Properties predicted by machine learning for known or invented materials (not calculations)

formula & symmetry & functional & reflectance at 550 nm [%] \\
\hline
Ir7Bi28Sc7Mg14Li & Amm2, orthorhombic & ML-r2SCAN meta-GGA & 52 \\
Ag3Nb8Ca & P63/mmc, hexagonal & ML-r2SCAN meta-GGA & 60 \\